Approximate values: calculated results with some random noise added.

The vacancy formation energy for tungsten-vacancy-assisted migration of tungsten-site aluminum in bcc W, according to approximate r2SCAN meta-GGA, is about 3.1 eV.
What does approximate r2SCAN meta-GGA give for the binding energy of the complex ((C(O)–Ge(Zr))′′′′ formed from C(O)′′ + Ge(Zr)′′, positive means attraction) of C on O's site next to Ge on Zr's site in monoclinic ZrO2 (P21/c) (remark: some electrons of C_O–Ge_Zr(-4) may be the host's own)? -0.83 eV.
The upper bound to the energy barrier for migration in three dimensions for N migration by the interstitial mechanism in WSe2 (P63/mmc, bulk 2H, charge 0, unpaired electrons: 1), according to approximate r2SCAN meta-GGA, is about 3.3 eV.
Density functional theory with approximate r2SCAN+rVV10 with HSE06 band edges puts the electron injection barrier for Im-3m V(110) on R-3 Zn2SiO4(11-20) (remark: this method failed a lab check: a barrier's change between two metals on one substrate) at about 1.77 eV.
The approximate r2SCAN meta-GGA data give the triple acceptor level (2-/3-) above E_v for the scandium-vacancy pair (Sc(Si)–Vac(Si)) in 4H-SiC (P6₃mc) (remark: Sc_Si–v_Si(-2) can rearrange into a lower defect; Sc_Si–v_Si(-3) can rearrange into a lower defect; Sc_Si–v_Si can rearrange into a lower defect) as about 2.44 eV.
As for the AlPSb (Sb content 81.25%)/InAs heterojunction on a (001) InAs substrate, the E_v(first layer) - E_v(second layer) with approximate HSE06+SOC comes out at about 0.05 eV.
We consider C for Ge in plane 2 (site 5, with 3 Ge and 1 Si as neighbours) at a contact of amorphous Ti0.50(Si,Ge)0.50 on Si0.5Ge0.5, wide sample 9, for which the approximate HSE06 (VASP, unrelaxed) electron injection barrier shift is 0.05 eV.
Based on approximate HSE06 hybrid DFT, the metastable donor level (1+/0) below E_c for the carbon-lanthanum pair (C(O)–La(Al)) in sapphire (Al₂O₃) is estimated at 4.36 eV.
For reference, the approximate r2SCAN meta-GGA E_bind of the vacancy-impurity complex (attractive if > 0) for aluminum-vacancy-assisted migration of aluminum-site manganese in fcc Al is about 0.05 eV.
